Machine-learning estimates, not calculations

Formula, Symmetry, Case, Method, Result
ferroelectric orthorhombic hafnium oxide, -, iodine at the oxygen position adjacent to interstitial vanadium, ML-estimated hybrid DFT (HSE06), "binding energy E_b (I_O[3+] + vanadium_i[3+] ⇌ (I_O-vanadium_i)[6+], > 0 is attractive) -1.14 eV"
4H-SiC, P63mc, Fe_C-F_i complex, ML-estimated HSE06, binding energy (attraction positive) for Fe_C(+1) + F_i(-1) → Fe_C–F_i(0) 1.56 eV
β-Ga2O3, -, nearest-neighbour configuration of substitutional Mo on the Ga site and Li on the Ga sublattice, surrogate HSE06, binding energy (positive if they attract) (Li_Ga(-1) + Mo_Ga(+3) → Li_Ga–Mo_Ga(+2)) 1.66 eV
ZB GaAs, -, C_i interstitial next to a F_i interstitial, ML-estimated HSE06, neutral-state association energy 1.23 eV
diamond, -, Ga on C's site next to interstitial Be, surrogate HSE06, binding energy for Ga_C(0) + Be_i(+1) → Ga_C–Be_i(+1) 1.4 eV
α-Al2O3, R-3c, Ti-on-Al substitution as a nearest neighbour of one Sn atom in place of a host Al atom, ML-estimated HSE06, binding energy for E_F pinned at the valence band's top -0.4 eV
α-quartz SiO2, -, Ag_Si substitution paired with a Li interstitial, estimated HSE06, pair binding energy (Ag_Si(-1) + Li_i(+1) → Ag_Si–Li_i(0)) 2.01 eV
silicon, -, Na_i defect and one Cu atom in an interstitial position side by side, surrogate HSE06, "complex binding energy, Cu_i(+1) + Na_i(+1) → Cu_i–Na_i(+2) -0.23 eV"
anatase TiO2, -, Mo on Ti's site next to interstitial C, ML-estimated HSE06, binding energy of the +5 complex -0.36 eV
m-ZrO2, -, Sr on Zr's site next to Zn on Zr's site, ML-predicted HSE06, E_B (neutral) 1.42 eV
wurtzite GaN, -, nearest-neighbor pair of silicon replacing a nitrogen atom and a S_N substitution, ML-predicted HSE06, binding energy with pair and constituents neutral 2.16 eV
bixbyite In2O3, -, complex of As substituting for O and a Cd atom occupying an In site, surrogate HSE06, complex binding energy with E_F at the host's own trapped hole's level 2.11 eV
argutite (GeO2), -, Sb on Ge's site next to Ti on Ge's site, ML-predicted HSE06, binding energy (positive if they attract) (Sb_Ge(+1) + Ti_Ge(0) → Sb_Ge–Ti_Ge(+1)) 0.05 eV
"Hf0.5Zr0.5O2 in hafnia's polar orthorhombic form, with Hf and Zr in alternate (001) planes", -, first-neighbour pair formed by an empty O lattice site and the Al-on-Zr substitution, ML-predicted HSE06, stabilization energy of the pair in Al_Zr(0) + v_O(+2) → Al_Zr–v_O(+2) 0.83 eV
zinc-blende InP, -, complex of S on the P site and a Li interstitial, ML-estimated HSE06, binding energy of the +2 complex -0.44 eV
rhombohedral LaAlO3, -, Cl on O's site next to Sn on Al's site, surrogate HSE06, defect-pair binding energy for Cl_O(+1) + Sn_Al(0) + e⁻ → Cl_O–Sn_Al(0) 0.3 eV
wurtzite ZnO, P63mc, As at an O site paired with P substituting for Zn, ML-predicted HSE06, equilibrium binding energy at the valence band's top -0.33 eV
sinoite (Si2N2O), -, nearest-neighbor pair of an O vacancy and Ga at a Si site, estimated HSE06, binding energy evaluated at mid-gap 0.81 eV
germanium, -, S at a Ge site beside a Mg_Ge substitution, ML-HSE06, binding energy evaluated at the valence band's top 1.97 eV
zinc-blende BN, -, F substituting for N and a single Sr atom replacing B side by side, ML-predicted HSE06, pair binding energy for a Fermi level at the conduction band's bottom 2.35 eV
"SiGe, ordered as zinc blende (the real alloy is random)", -, Ga_Ge-N_i pair, ML-predicted HSE06, reaction energy gain for Ga_Ge(-1) + N_i(+1) → Ga_Ge–N_i(0) 0.75 eV
Cu2O, Pn-3m, nearest-neighbor pair of a Na atom at an interstitial site and Ag replacing a Cu atom, estimated HSE06, "binding energy, neutral complex from neutral partners 0.16 eV"
zircon-type HfSiO4, -, "extra, interstitial H atom beside La substituting for Hf", estimated HSE06, binding energy (Fermi level at the conduction band's bottom) -0.09 eV